Surrogate-model predictions for materials that may not exist (not first-principles results):

- PdFeNiSe4 (Imma): ML-r2SCAN formation energy from the elements -0.33 eV per atom